Within ML-r2SCAN+rVV10, amorphous Zr52Ti31Hf17 oxide (remark: a learned potential made the glass) is found to have a Young modulus of 137 GPa.
Within ML-r2SCAN+rVV10 with HSE06 band edges, In on Cd's site in Cd4SeS3 [Pmn21] (in the growth that favours it most) (remark: further charges may be stable) is found to have a defect formation enthalpy with the Fermi energy at midgap of -0.54 eV.
Cd3(CO3)2 [No. 167] was studied in ML-r2SCAN, where its modulus of elasticity in shear equals 25.0 GPa.
SrIn4NiBi3As3 [No. 35] was studied in ML-r2SCAN, where its mean linear CTE at 300 K equals 12.1 ppm/K.